Compound	Space group	Functional	avg. Im ε_inter for λ from 800 to 2500 nm
orthorhombic Ni₃In₂Ge	#63	ML-r2SCAN	32.1
monoclinic In₂Al	#12	ML-r2SCAN	82.1
Mn2CoZn	Pm-3m	ML-r2SCAN	20.6
TaIrAgZn	F-43m	ML-r2SCAN	23.0